Estimated by a model fitted to DFT

Compound; System; Method; Rate-limiting migration barrier [eV]
bulk 2H-MoS2; +1 state of the interstitial P atom; estimated HSE06; 0.92